Source of all values: a machine-learned model estimating the named method's output, not calculations or measurements. Some random noise has been added.

What does estimated HSE give for the binding energy (positive if bound) for neutral pair from neutral constituents of the Ru-H pair (Ru_{B}–H_{i}) in c-boron nitride? 0.6 eV.
For the Rh(001)-on-MoN(10-11) (δ-MoN type) interface carrying 2.3 atoms of Mg per square nanometre (remark: this method has passed no lab check, and failed one on pairs that react), we find the estimated r2SCAN+rVV10 impurity-modified work of separation to be 3.9 J/m^2.
Density functional theory with estimated HSE puts the neutral-state binding energy for a pair of adjacent defects in 1L-WS2 comprising a single Mn adatom and a single O adatom at 3.76 eV.
The predicted work of separation (relaxed, with the impurity staying on whichever surface gives the lower energy) for Ni(111)/AlN(10-10) (wurtzite type) with 5.7 H atoms per square nanometre between film and substrate (remark: not checked against measurements), using estimated r²SCAN, is 1.7 J/m^2.
Within the estimated r²SCAN approximation, the segregation energy (best interface site versus semiconductor bulk, negative values favour pile-up) for one Zn atom in place of a host Si atom located at the Si(110)/Sc2Pt boundary (remark: an idealized interface) takes the value -1.9 eV.
For platinum on the silicon site next to chromium on the germanium site in zincblende SiGe (modeled as an ordered alloy), the binding energy of the complex (> 0 is attractive) for neutral defects expected from estimated HSE is about 1.07 eV.
Question: For Zn occupying one Ge site placed at the ScSi-on-Ge(100) interface (remark: an idealized interface), what is the interfacial segregation energy (energy at the preferred interface site, taking the semiconductor interior as zero) in estimated r²SCAN? Answer: -1.2 eV.
The estimated r²SCAN value of the solute segregation energy (energy with the dopant at its preferred interface site less that with it in the semiconductor) for Sn on a host lattice site at an interface site in the Ti5Sn3/Si(100) stack (remark: an idealized interface) is -1.14 eV.
Here the binding energy of the complex (neutral pair from neutral constituents, isolated defects minus complex) for interstitial C next to interstitial Ru in diamond-cubic Ge (Fd-3m) is given by estimated HSE as about 2.0 eV.
Estimated HSE complex binding energy for neutral defects (positive if bound) for Br on O's site next to interstitial Zn in Cu2O (Pn-3m): about 1.1 eV.
The short answer is that the estimated r²SCAN separation energy per unit area (after relaxation, impurity kept on the side that minimizes the energy) for an interface holding 2.2 F atoms per square nanometre between Ag(111) and Al2O3(0001) (corundum structure) (remark: not checked against measurements) is 0.6 J/m^2.
According to estimated r²SCAN, the separation energy per unit area (after relaxation, impurity kept on the side that minimizes the energy) for the Pd(001)/In2O3(110) (bixbyite structure) interface with 0.89 ML of S (remark: not checked against measurements) equals about 0.2 J/m^2.
The estimated r²SCAN number for the segregation energy per dopant atom of WC (WC type) on Si(111) with interstitial Mo at the interface (remark: an idealized interface) is -3.45 eV.
